Compound & Symmetry & Method & Zero-frequency electronic birefringence Δn(0) \\
\hline
tetragonal Sr2BiH & P4/nmm & ML-r2SCAN shifted to the HSE06 gap + spin-orbit coupling & 0.033 \\